KNa3Cd4F12 in Pmmm; ML-r2SCAN; predicted energy band gap 3.99 eV